compound & theory & remark & result \\
\hline
a-Ge13S87 & ML-r2SCAN+D3 & a learned potential made the glass & predicted gap without tail states 2.5 eV \\
a-Si0.51Al0.49O0.952N0.535 & ML-r²SCAN & a learned potential made the glass & predicted bandgap energy with band tails included 3.5 eV \\
amorphous Ta44Si36La20 oxynitride with 20% N & ML-r²SCAN & a learned potential made the glass & predicted bandgap energy with band tails included 3.0 eV \\
amorphous 44.6Al2O3·20.7Y2O3·23.1SiO2·11.6TiO2 & ML-r²SCAN & a learned potential made the glass & predicted bandgap energy with band tails included 3.5 eV \\
amorphous Al61Si26La13 oxide & ML-r²SCAN & a learned potential made the glass & predicted bandgap energy with band tails included 4.3 eV \\
a-Ge12Sb18Te70 & ML-HSE06 & a learned potential made the glass & predicted gap without tail states 1.2 eV \\
a-Ge0.68Ga0.32O1.653N0.124 & ML-HSE06 & a learned potential made the glass & predicted bandgap energy with band tails included 4.0 eV \\
a-Ga11Si5Se84 & ML-r2SCAN+D3 & a learned potential made the glass & predicted gap without tail states 1.4 eV \\
a-Si0.62Y0.26La0.12O0.982N0.552 & ML-HSE06 & a learned potential made the glass & predicted bandgap energy with band tails included 4.4 eV \\
a-Ge22Te27Se37S14 & ML-r2SCAN+D3 & a learned potential made the glass & predicted gap without tail states 1.4 eV \\
amorphous As34Sb14S52 & ML-HSE06 & a learned potential made the glass & predicted gap without tail states 2.4 eV \\
amorphous 39.1Ta2O5·43.8SiO2·17.2La2O3 & ML-HSE06 & a learned potential made the glass & predicted bandgap energy with band tails included 5.0 eV \\